1. interface of Al$_{0.125}$Ga$_{0.875}$P with Al$_{0.875}$Ga$_{0.125}$P (substrate: AlP(001)): ML-HSE06 + spin-orbit coupling predicted second layer's gap 2.25 eV